Output of a DFT surrogate for real and hypothetical materials (not simulated directly)

1. InxGa1−xAs (x = 0.125)/ZnxCd1−xS (x = 0.5625) heterostructure grown on In0.25Al0.75As(001): ML-HSE06+SOC (remark: this method failed a lab check) VBO (In0.125Ga0.875As − Zn0.5625Cd0.4375S) 1.36 eV
2. monoclinic LaMg2CrCo2AgS8 (No. 8): ML-DD-r²SCANH with spin-orbit coupling predicted bandgap 1.31 eV
3. BiMn16Si15O48 (P1): ML-r²SCAN+U (remark: without LO-TO splitting) highest optical phonon frequency at Γ 1106 cm^-1
4. tetragonal Na2CaThF8 (No. 119): ML-r2SCAN bulk modulus B_0 68 GPa
5. rhombohedral ordered Ga0.25Al1.75O3 (No. 148), Si_Ga defect, defect formation energy minimized over growth conditions: ML-r²SCAN with HSE06 band edges (remark: further charges may be stable) defect formation enthalpy with the Fermi energy at midgap 0.74 eV
6. MoAlSb (P3212), (11-20) surface: an ML model of the study of adsorption in HSE06 (starting from r²SCAN's structures) CO adsorption energy (HSE06) -2.14 eV
7. rhombohedral SrCaSeS (No. 160), (0001)-oriented surface, from the bulk band edges: ML-r²SCAN+rVV10 VBM depth below vacuum 5.64 eV
8. triclinic Ca14Mn3Cr3Ag3Bi4S32 (No. 2): ML-r²SCAN and PBEsol+U ε_∞ 9.7
9. PrSrSc4 (P-3m1), (10-12) surface: ML-r2SCAN work function Φ 2.94 eV
10. Ru7B3(0001) [P6_3mc] grown on CdSe(110) [F-43m]: ML-r²SCAN+rVV10 (remark: this method failed a lab check) work per unit area to separate the interface into two free surfaces 2.12 J m-2
11. Rh5Ga4Cu (C2/m), (31-2) surface: ML-RPBE ΔE_ads(CO) at the RPBE level -1.71 eV
12. hexagonal LiYO2 (No. 194): ML-r²SCANh static dielectric constant 14.9
13. CuZn2MnInO5 (R3m): ML-r²SCAN+U+rVV10 bulk modulus B_0 147 GPa
14. non-crystalline Ge0.56Ga0.44O1.78: ML-r²SCAN+rVV10 (remark: a learned potential made the glass) mass density 4.43 g/cm³
15. orthorhombic ordered Mg0.5Zn0.5S (No. 31): ML-r²SCAN+rVV10 electron band mass 0.248 m0
16. rhombohedral Cs4CdGa12Sb6P4 (No. 148): ML-r2SCAN predicted bandgap 0.48 eV